| compound | space group | system | theory | remark | (0/-) acceptor level above the valence band [eV] |
|---|---|---|---|---|---|
| Ag2W2O7 | P-1 | Ta on W's site | ML-DD-RSH-CAM | further charges may be stable | 1.19 |
| Ga2O3 | C2/m | Mg on Ga's site | ML-DD-RSH-CAM | further charges may be stable | 2.02 |
| ordered Hf0.75Zr0.25O2 | P-1, no. 2 | Al-for-Hf substitution (Al_Hf) | ML-r2SCAN with HSE06 band edges | further charges may be stable | 1.05 |
| BaBiGdO6Sr | P-1, no. 2 | vacancy on the Sr sublattice (V_Sr) | ML-DFT-HSE06 | further charges may be stable | 0.95 |